{"formula": "vanadium phosphide/aluminum phosphide (001) metal-semiconductor junction", "xc": "ML-r2SCAN with HSE06 band edges", "remark": "this method failed a lab check", "n-type barrier height [eV]": 0.76}